Machine-learning estimates, not calculations

At the surrogate hybrid DFT (HSE06) level, the (Sc<sub>Hf</sub> + Li<sub>Hf</sub>) complex in HfO<sub>2</sub> (Pca2<sub>1</sub>) shows an association energy for neutral defects (positive means attraction) of 0.96 eV.
According to ML-estimated hybrid DFT (HSE06), Zr on Zn's site next to a vacancy of Te in ZnTe (F-43m) has an association energy for neutral defects (positive means attraction) of 0.66 eV.
According to ML-estimated hybrid DFT (HSE06), Br on As's site next to Te on As's site in zinc-blende GaAs (F-43m) has an association energy for E<sub>F</sub> at the CBM (positive means attraction) of 0.14 eV.
At the surrogate hybrid DFT (HSE06) level, the (Y<sub>In</sub> + F<sub>O</sub>) complex in c-In<sub>2</sub>O<sub>3</sub> shows an association energy for E<sub>F</sub> at midgap (positive means attraction) of 0.1 eV.